# Neural-network predictions for possibly hypothetical materials

Tl4ZnCs in Immm by ML-r2SCAN → smallest principal plasma frequency 2.3 eV
Ir2CuYLa in I-4m2 by ML-r2SCAN → Drude plasma energy (maximum over directions) 3.9 eV